About these data: all values are estimated by a machine-learned model of the named method and are neither calculated nor measured. Some random noise has been added.

Turning to an interface between amorphous TiO2 and Si(001) containing the H interstitial (remark: an idealized interface; a learned potential made the glass), the ML-predicted r2SCAN interface segregation energy (referenced to the dopant inside the semiconductor, negative if the best interface site attracts it) amounts to -0.9 eV.
ML-predicted r2SCAN predicts the interfacial segregation energy for one F atom in an interstitial position at the boundary between Si(001) and a film of Tl (hcp) (remark: an idealized interface) to be -2.08 eV.
The short answer is that the ML-predicted r2SCAN segregation energy (negative when the best interface site is more stable than a site inside the semiconductor) for Sb on a host lattice site at the boundary between Si(110) and a film of LaIr2 (remark: an idealized interface) is -1.2 eV.
The entry for substitutional N on the Si site at the Si(001) face beneath a layer of Sc (remark: an idealized interface) records the ML-predicted r2SCAN interfacial dopant segregation energy as -3.8 eV.
As for N on the Ge sublattice where Cd meets Ge(001) (remark: an idealized interface), the interfacial segregation energy with ML-predicted r2SCAN comes out at -0.8 eV.
Based on ML-predicted r2SCAN, the solute segregation energy (energy with the dopant at its preferred interface site less that with it in the semiconductor) for the LaNi3 (relaxed from COD 1539220)/Si(111) interface with an interstitial Cr atom (remark: an idealized interface) is estimated at -1.81 eV.
The segregation energy (best interface site versus semiconductor bulk, negative values favour pile-up) that ML-predicted r2SCAN assigns to Mn at an interstitial site at the boundary between Si(001) and a film of Gd (remark: an idealized interface) is -2.3 eV.
As for a single Zn interstitial at the interface that Si(001) forms with Ti (hcp) (remark: an idealized interface), the segregation energy per atom (most stable interface position minus a position inside the semiconductor) with ML-predicted r2SCAN comes out at -2.67 eV.
Note on C at a site normally held by Si at the interface of Si(111) with an overlayer of ZrPt3 (remark: an idealized interface): best-site segregation energy with ML-predicted r2SCAN is -0.21 eV.
According to ML-predicted r2SCAN, the bulk-to-interface segregation energy for Si on the Ge sublattice where Sr5Ge3 meets Ge(110) (remark: an idealized interface) equals about 0.19 eV.
Turning to the Bi/Si(001) heterointerface hosting the Bi_Si substitutional defect (remark: an idealized interface), the ML-predicted r2SCAN bulk-to-interface transfer energy (dopant energy at the best interface site minus that in the semiconductor) amounts to -1.31 eV.
We consider the W interstitial sitting between the Re film and the Si(001) surface (remark: an idealized interface), for which the ML-predicted r2SCAN interfacial segregation energy (energy at the preferred interface site, taking the semiconductor interior as zero) is -2.8 eV.
Turning to the W interstitial located at the Si(110)/Pd2Ga (relaxed from COD 8102983) boundary (remark: an idealized interface), the ML-predicted r2SCAN segregation energy (minimum dopant energy over interface sites minus its energy within the semiconductor) amounts to -2.64 eV.
Within the ML-predicted r2SCAN approximation, the segregation energy (energy change on moving the dopant from inside the semiconductor to its most stable interface site) for interstitial vanadium at the interface of Ge(001) with an overlayer of Os (hcp) (remark: an idealized interface) takes the value about -3.0 eV.
Evaluating the segregation energy (negative when the best interface site is more stable than a site inside the semiconductor) for substitutional Zn on the Si site at the Si(001) face beneath a layer of amorphous Zr0.9Y0.1O1.95 (remark: an idealized interface; a learned potential made the glass) with ML-predicted r2SCAN gives about -0.38 eV.
